Estimated by a model fitted to DFT

compound & functional & remark & work of separation [J/m²] \\
\hline
Fm-3m Pt(100) on C2/m Al2O3(100) & surrogate r2SCAN+rVV10 & this method failed a lab check: work of separation & 0.82 \\
Pa(101) [I4/mmm]/WSe$_2$(0001) [P6$_3$/mmc] & surrogate r2SCAN+rVV10 & this method failed a lab check: work of separation & 1.27 \\
MoO$_2$(100) [P4$_2$/mnm]/Ta$_2$Se$_3$(10$\bar{1}$) [P2$_1$/m] & surrogate r2SCAN+rVV10 & - & 0.4 \\
GaAs(110) [F$\bar{4}$3m]/Sr$_2$In$_2$O$_5$(100) [Ima2] & surrogate r2SCAN+rVV10 & - & 1.7 \\
ZrSiS(001) [P4/nmm]/KCl(100) [Fm$\bar{3}$m] & surrogate r2SCAN+rVV10 & this method failed a lab check: work of separation & 0.22 \\
NbRh$_3$(110) [Pm$\bar{3}$m]/YScO$_3$(100) [Pnma] & surrogate r2SCAN+rVV10 & this method failed a lab check: work of separation & 2.36 \\
Pd$_4$S(100) [P$\bar{4}$2$_1$c]/HfZrO$_4$(102) [P2$_1$] [ferroelectric hafnia (210)] & surrogate r2SCAN+rVV10 & this method failed a lab check: work of separation & 1.57 \\
TbHg(111) [Pm$\bar{3}$m]/BN(0001) [P6$_3$/mmc] & surrogate r2SCAN+rVV10 & this method failed a lab check: work of separation & 0.56 \\
Fm-3m Pb(100) on F-43m BN(100) & surrogate r2SCAN+rVV10 & this method failed a lab check: work of separation & 0.92 \\
GdSb(100) [Fm$\bar{3}$m]/Ru(0001) [P6$_3$/mmc] & surrogate r2SCAN+rVV10 & - & 2.89 \\
ZrO$_2$(101) [P4$_2$/nmc]/ScPtSb(110) [F$\bar{4}$3m] & surrogate r2SCAN+rVV10 & - & 1.46 \\
P63/m Nb3Te4(10-10) on Pm-3m HoTl(110) & surrogate r2SCAN+rVV10 & - & 1.67 \\
Sr$_3$As$_4$(010) [Fdd2]/Ga$_2$O$_3$(100) [C2/m] & surrogate r2SCAN+rVV10 & - & 0.63 \\
Ti$_6$O(0001) [P$\bar{3}$1c]/Mg$_2$Si(111) [Fm$\bar{3}$m] & surrogate r2SCAN+rVV10 & this method failed a lab check: work of separation & 2.14 \\
Im-3m Mo(110) on P63/mmc Nb2AlC(0001) & surrogate r2SCAN+rVV10 & - & 5.37 \\
Sr(001) deposited on SiO$_2$(101) (α-cristobalite structure) & surrogate r2SCAN+rVV10 & this method failed a lab check: a work of adhesion's change between two substrates & 0.31 \\
Mg(0001) [P6$_3$/mmc]/CdAs$_2$(110) [I4$_1$22] & surrogate r2SCAN+rVV10 & this method failed a lab check: work of separation & 0.93 \\
NiSb(10$\bar{1}$1) [P6$_3$/mmc]/TiGe$_2$(111) [Fddd] & surrogate r2SCAN+rVV10 & - & 2.18 \\
Gd$_2$BiO$_2$(001) [I4/mmm]/Nb$_6$C$_5$(021) [C2/m] & surrogate r2SCAN+rVV10 & - & 2.76 \\
Pt$_3$Ge(101) [I4/mcm]/PtF$_4$(010) [Fdd2] & surrogate r2SCAN+rVV10 & this method failed a lab check: work of separation & 1.5 \\
Sc$_2$C(01$\bar{1}$1) [P$\bar{3}$m1]/Zr(0001) [P6$_3$/mmc] & surrogate r2SCAN+rVV10 & - & 2.67 \\
P42/mnm Ti2N(210) on I4/mmm HfH2(101) & surrogate r2SCAN+rVV10 & - & 2.82 \\
Gd$_2$BiO$_2$(001) [I4/mmm]/Ta$_3$Al$_2$C(110) [P4$_1$32] & surrogate r2SCAN+rVV10 & - & 2.41 \\
MoS$_2$(0001) [P6$_3$/mmc]/GaN(0001)B [P6$_3$mc] & surrogate r2SCAN+rVV10 & - & 0.49 \\
P63/mmc Ti3AlC2(0001) on P41212 TeO2(100) & surrogate r2SCAN+rVV10 & this method failed a lab check: work of separation & 6.12 \\
MoSi$_2$(110) [I4/mmm]/ZrTe(10$\bar{1}$0) [P$\bar{6}$m2] & surrogate r2SCAN+rVV10 & - & 1.11 \\
TiSi$_2$(010) [Fddd]/Na(100) [Im$\bar{3}$m] & surrogate r2SCAN+rVV10 & - & 1.21 \\
I4/mmm MoSi2(001) on Fm-3m Rh(110) & surrogate r2SCAN+rVV10 & - & 5.36 \\
TaN(100) [Fm$\bar{3}$m]/TmNiSb(100) [F$\bar{4}$3m] & surrogate r2SCAN+rVV10 & this method failed a lab check: work of separation & 2.06 \\
Pnma IrGe(101) on I-42d MgGeAs2(110) & surrogate r2SCAN+rVV10 & this method failed a lab check: work of separation & 1.88 \\
ZrB$_{12}$(111) [Fm$\bar{3}$m]/Cs(100) [Im$\bar{3}$m] & surrogate r2SCAN+rVV10 & - & 1.2 \\
BaTiO$_3$(210) [P4mm]/BaSnO$_3$(110) [Pm$\bar{3}$m] & surrogate r2SCAN+rVV10 & - & 1.67 \\